Surrogate-model predictions

1. HoHg(111) (Pm-3m)/Ru<sub>7</sub>B<sub>3</sub>(11-20) (P6<sub>3</sub>mc) interface: ML-estimated r²SCAN+rVV10 ideal work of separation (W<sub>sep</sub>) 3.82 J m-2
2. Na(110) (Im-3m)/LaOCl(001) (P4/nmm) interface: ML-estimated r²SCAN+rVV10 (remark: this method failed a lab check: work of separation) ideal work of separation (W<sub>sep</sub>) 0.25 J m-2